{"formula": "Ag3GeF7", "sg": "Cm", "xc": "ML-HSE", "predicted energy band gap [eV]": 2.78}
{"formula": "Na6W6O19(SeO3)2", "sg": "C2", "xc": "ML-HSE", "predicted energy band gap [eV]": 4.28}
{"formula": "SrTc2O8", "sg": "P-3m1", "xc": "ML-HSE", "predicted energy band gap [eV]": 4.71}
{"formula": "BaB2O4", "sg": "I41/a", "xc": "ML-GW (G0W0 from r2SCAN)", "predicted energy band gap [eV]": 8.18}
{"formula": "K2Mg3NpS6", "sg": "C2/m", "xc": "ML-HSE", "predicted energy band gap [eV]": 2.86}
{"formula": "Rb3NaSr2HgAt2O10", "sg": "P-1", "xc": "ML-HSE", "predicted energy band gap [eV]": 2.96}
{"formula": "Ca3Ti3GaOsO13", "sg": "Pmm2", "xc": "ML-HSE", "predicted energy band gap [eV]": 2.15}
{"formula": "Mg2ZnS3", "sg": "Cc", "xc": "ML-GW (G0W0 from HSE06)", "predicted energy band gap [eV]": 5.15}